# Output of a DFT surrogate for known or invented materials (not calculations)

Within ML-r2SCAN+U and HSE06, NiCrO6 (R-3) is found to have an electronic permittivity of 6.23. Zn3NiSn3F20 (C222_1) was studied in ML-PBEsol+U, where its electronic permittivity equals 2.39. Within ML-HSE06, Sr4Zn4AsP3I3Cl (P4/nmm) is found to have an electronic permittivity of 6.12. vanadyl arsenate (P4/n) was studied in ML-r2SCAN and r2SCAN+rVV10, where its electronic permittivity equals 4.43. SrZrSi3O9 (P-6c2) was studied in ML-r2SCAN, where its electronic permittivity by r2SCAN equals 2.81. Within ML-r2SCAN, Mo2O6·H2O (Cm) is found to have an electronic permittivity of 4.19. Within ML-PBEsol+U, Cu2CaMn3O8 (P4_332) is found to have an electronic permittivity of 15.0. rubidium indium molybdate (Pnma) was studied in ML-r2SCAN, where its electronic permittivity equals 3.03. Bi2ZnTe4 (I23) was studied in ML-r2SCAN, where its electronic permittivity equals 17.6. Within ML-r2SCAN and r2SCAN+rVV10, HfBr4 (P1) is found to have an electronic permittivity of 3.65. Within ML-HSE06, C16H8N4Se (P2_1) is found to have an electronic permittivity of 3.60. Within ML-r2SCAN and r2SCAN+rVV10, Ca3GeS4 (Fmm2) is found to have an electronic permittivity of 6.86. Within ML-HSE06, Al4IrF15 (R-3c) is found to have an electronic permittivity of 2.07. gallium vanadate (I4_1/a) was studied in ML-HSE06, where its electronic permittivity equals 4.76. Sn4Zr16O37S (P1) was studied in ML-r2SCAN, where its electronic permittivity by r2SCAN equals 4.93. Within ML-HSE06, Sn3C2S2O3 (Pnma) is found to have an electronic permittivity of 5.18. BaCaGaF7 (P2/c) was studied in ML-HSE06, where its electronic permittivity equals 2.21. Within ML-PBEsol+U, LaPdSbSe6 (P312) is found to have an electronic permittivity of 15.3. Within ML-r2SCAN, In2SiO5 (Cmcm) is found to have an electronic permittivity by r2SCAN of 3.49. Within ML-r2SCAN and r2SCAN+rVV10, Na2LiAs (R3c) is found to have an electronic permittivity of 6.70. C3H3N7O3 (P-1) was studied in ML-HSE06, where its electronic permittivity equals 2.80. TiGeO4 (I4_1/a) was studied in ML-r2SCAN, where its electronic permittivity by r2SCAN equals 5.45. Tl2Si2GeS7 (P2_1/c) was studied in ML-r2SCAN and r2SCAN+rVV10, where its electronic permittivity equals 5.29. Within ML-r2SCAN, Cs2MgP2S6 (P2_1/c) is found to have an electronic permittivity by r2SCAN of 3.86.